Estimated by a model fitted to DFT

1. ZnCr$_2$O$_4$(110) [Fd$\bar{3}$m] on a Bi$_{12}$GeO$_{20}$(110) [I23] substrate: surrogate r²SCAN+rVV10 work of separation 1.14 J/m²
2. Nb$_6$C$_5$(021) [C2/m] on an YGe(010) [Cmcm] substrate: surrogate r²SCAN+rVV10 work of separation 2.46 J/m²